Estimates, from a fitted model

For each compound: ML-estimated thermal conductivity [W m⁻¹ K⁻¹]; ML-estimated melting point [K]; ML-estimated Youngs modulus [GPa]
Li0.92Ag0.08AlSe2 = 2.40, 1218, 48.0
BiCoS = 3.30, 1141, 131
AsGeLa = 2.18, 1624, 103
Ag₂Cl₄Mg = 0.497, 702, 26.2
EuMgSb₂ = 3.52, 1318, 56
P₂PdS₆ = 8.2, 796, 27.8
As2SiSr = 3.55, 1465, 62
F₁₅FeO₃Se₃ = 1.38, 369, 18.5
RbZnAs = 3.17, 1172, 57
BaCaSnO4 = 3.02, 2106, 162
As₄CaNi₆ = 11.6, 1419, 147
Ag₂GeO₄Sr = 1.46, 1347, 60
LiBiHg = 5.3, 593, 36.7
BiNa₉Te₆ = 0.66, 1012, 26.4
P₂Rb₂Si = 1.66, 1066, 26.2
Ir₃Pd₆Ta₂ = 42.3, 1936, 298
Bi₂Br₆Cl₃Cs₃ (P3̄m1) = 0.225, 868, 18.3
HfSeS (C2/m) = 5.6, 1666, 60
Ir₂O₉Sr₅ = 2.36, 1925, 139
CuCr₁.₇₇Sn₀.₂₃S₄ = 1.93, 1425, 93
HoLi₃O₇Si₂ (P6₃/mcm) = 2.46, 1651, 145
GeO₂₆Pb₃Sn₆Tb₆ = 1.49, 1745, 170
BaGeO₇P₂ (Imma) = 2.77, 1375, 108
Ag₃NbS₃.₇O₀.₃ = 0.63, 1100, 29.3